Crystal  Theory  Remark  Result
hexagonal AlN(11-20)/cubic KBr(110) heterointerface  ML-r²SCAN+rVV10 with HSE06 band edges  -  E_v(AlN) - E_v(KBr) 0.77 eV
cubic Ag3PO4(110)/cubic BeS(110) heterointerface  ML-r²SCAN+rVV10 with HSE06 band edges  -  E_v(Ag3PO4) - E_v(BeS) -0.04 eV
C2/m Ga2O3(100) on Pm-3m SrTiO3(100)  ML-r²SCAN+rVV10 with HSE06 band edges  -  E_v(Ga2O3) - E_v(SrTiO3) -0.47 eV
Pm-3m KTaO3(110) on P4/nmm PrOI(001)  ML-r²SCAN+rVV10 with HSE06 band edges  4f levels left out  E_v(KTaO3) - E_v(PrOI) -0.89 eV
tetragonal AgGaTe2(101)/trigonal BaMg2P2(0001) heterointerface  ML-r²SCAN+rVV10 with HSE06 band edges  -  E_v(AgGaTe2) - E_v(BaMg2P2) 0.10 eV
cubic LuNiSb(110)/tetragonal CaMoO4(001) heterointerface  ML-r²SCAN+rVV10 with HSE06 band edges  -  E_v(LuNiSb) - E_v(CaMoO4) 4.40 eV
orthorhombic LaOS(201)/rhombohedral BaTiO3(11-20) heterointerface  ML-r²SCAN+rVV10 with HSE06 band edges  -  E_v(LaOS) - E_v(BaTiO3) 2.47 eV
cubic K2PdCl6(110)/orthorhombic Rh2S3(100) heterointerface  ML-r²SCAN+rVV10 with HSE06 band edges  -  E_v(K2PdCl6) - E_v(Rh2S3) -1.48 eV
rhombohedral ScAlCO(01-12)/orthorhombic SrY2O4(001) heterointerface  ML-r²SCAN+rVV10 with HSE06 band edges  -  E_v(ScAlCO) - E_v(SrY2O4) 3.66 eV
cubic Rb2Te(110)/orthorhombic CrSBr(001) heterointerface  ML-r²SCAN+rVV10 with HSE06 band edges  -  E_v(Rb2Te) - E_v(CrSBr) 1.30 eV
Pbcn MgNb2O6(110) on Imm2 SrSi6Bi8(010)  ML-r²SCAN+rVV10 with HSE06 band edges  -  E_v(MgNb2O6) - E_v(SrSi6Bi8) -3.96 eV
Fm-3m GeTe(110) on Fd-3m Lu2Ti2O7(110)  ML-r²SCAN+rVV10 with HSE06 band edges  -  E_v(GeTe) - E_v(Lu2Ti2O7) 3.71 eV
hexagonal ZnO(11-20)/SiC(110) (F-43m) heterointerface  ML-r²SCAN+rVV10 with HSE06 band edges  -  E_v(ZnO) - E_v(SiC) -1.52 eV
cubic AlAs(110)/monoclinic LaNbO4(22-1) heterointerface  ML-r²SCAN+rVV10 with HSE06 band edges  -  E_v(AlAs) - E_v(LaNbO4) 3.23 eV
tetragonal BaS3(100)/cubic GeTe(100) heterointerface  ML-r²SCAN+rVV10 with HSE06 band edges  -  E_v(BaS3) - E_v(GeTe) -1.81 eV
Pnnm FeSe2(010) on P-4m2 Ga2AsP(100) [zincblende (110)]  ML-r²SCAN+rVV10 with HSE06 band edges  -  E_v(FeSe2) - E_v(Ga2AsP) 0.00 eV
hexagonal CdS(10-10)/tetragonal TlInSe2(100) heterointerface  ML-r²SCAN+rVV10 with HSE06 band edges  -  E_v(CdS) - E_v(TlInSe2) -0.81 eV
tetragonal Ca4As2O(001)/cubic ZnTe(111)A heterointerface, fit 3  ML-r²SCAN+rVV10 with HSE06 band edges  -  E_v(Ca4As2O) - E_v(ZnTe) -0.04 eV
hexagonal MoSe2(0001)/rhombohedral RbTbSe2(10-14) heterointerface  ML-r²SCAN+rVV10 with HSE06 band edges  4f levels left out  E_v(MoSe2) - E_v(RbTbSe2) -0.26 eV
orthorhombic SiB3(010)/trigonal La2O3(0001) heterointerface  ML-r²SCAN+rVV10 with HSE06 band edges  -  E_v(SiB3) - E_v(La2O3) 2.10 eV
tetragonal PbBrF(001)/hexagonal BeO(11-20) heterointerface  ML-r²SCAN+rVV10 with HSE06 band edges  -  E_v(PbBrF) - E_v(BeO) 0.88 eV
orthorhombic MgSiN2(100)/InSe(0001) (P-6m2) heterointerface  ML-r²SCAN+rVV10 with HSE06 band edges  -  E_v(MgSiN2) - E_v(InSe) -0.66 eV
6H SiC(0001)B/orthorhombic CaH2(100) heterointerface  ML-r²SCAN+rVV10 with HSE06 band edges  -  E_v(SiC) - E_v(CaH2) 0.86 eV
hexagonal Zr2N2S(0001)/trigonal Er2O2Se(0001) heterointerface  ML-r²SCAN+rVV10 with HSE06 band edges  4f levels left out  E_v(Zr2N2S) - E_v(Er2O2Se) -0.10 eV